ML-r²SCAN+rVV10 gives Fr₂Ag₄Au₄S₅ (francium silver gold sulfide) (space group P1, no. 1) a mean linear thermal expansion at 300 K of 18 ppm/K.
ML-r²SCAN with HSE06 band edges gives the YGa₆/AlN(0001) interface (remark: this method failed a lab check) an electron barrier of 2.2 eV.
ML-r2SCAN predicts that a (010) slab of Bi₂PtSe (bismuth platinum selenide) (space group Cmcm, no. 63) has a work function of 4.3 eV.
ML-r2SCAN predicts that an isolated Sn solute atom in face-centered cubic lithium metal has a heat of solution from its element of -1.4 eV.
ML-r²SCAN+rVV10 with HSE06 band edges predicts that a P4̄m2 CdZnTe₂(100) [zincblende (110)]/P6₃/mmc MoS₂(0001) heterostructure has a valence offset (film less substrate) of 0.3 eV.
ML-r²SCAN+U and HSE06 gives Ba₂Sr₂FeSbO₈ (space group P2₁2₁2₁, no. 19) a static permittivity of 18.
ML-r²SCAN+rVV10 predicts that Ba₂MgP₂ (barium magnesium phosphide) (space group P2₁/c, no. 14) has a predicted band gap of 1.5 eV.
ML-HSE06 gives DyAg₃Rh₄O₁₂ (dysprosium silver rhodium oxide) (space group Im3̄, no. 204) (remark: 4f levels left out) a predicted band gap of 0.0 eV.
ML-r2SCAN predicts that the Al-Cu-Ni-Pd compound AlCuNiPd (space group F4̄3m, no. 216) has a bulk modulus of 177 GPa.
ML-r²SCAN+U predicts that BaInOsO₆ (barium indium osmium oxide) (space group P312, no. 149) (T/K = 300) has an isotopically pure lattice thermal conductivity of 2.4 W/(m K).
ML-r2SCAN predicts that the (0001) surface of Ca29Ti6BiN4 (space group P3m1) has an adsorption energy of N by r2SCAN of -1.8 eV.
ML-PBEsol gives a (112̄0) slab of TaCoB (tantalum cobalt boride) (space group P6̄2m, no. 189) a surface energy of 3.5 J/m².